ML estimates for materials that may not exist.

With ML-DFT-HSE06, we obtain for the point defect V_S[0] in Sr2AlSbS2 (Pnma, no. 62) (under sulfur-rich conditions) a ΔEf of 4.34 eV.
With ML-DFT-r2SCAN, we obtain for the point defect V_Ga[0] in Ta5Ga3 (I4/mcm, no. 140) (under gallium-rich conditions) a ΔEf of 2.95 eV.
With ML-DFT-r2SCAN, we obtain for the point defect V_Mg[0] in Ca6Mg7Ni8Pt7 (Fdd2, no. 43) (under magnesium-rich conditions) a ΔEf of 1.80 eV.
Calculations on the point defect V_O[0] in Sr2CrTiO6 (C2/m, no. 12) (under oxygen-rich conditions) with ML-r2SCAN+U yield a ΔEf of 2.08 eV.